Estimated by a model fitted to DFT

According to estimated HSE06 hybrid DFT, rhenium replacing indium paired with boron replacing zinc in indium gallium zinc oxide InGaZnO4 (space group P2/m, monoclinic) (alloy in an ordered configuration) has an E_b (> 0 is attractive) for (B_Zn-Re_In)^5+ formed from B_Zn^1+ + Re_In^4+ of -0.72 eV.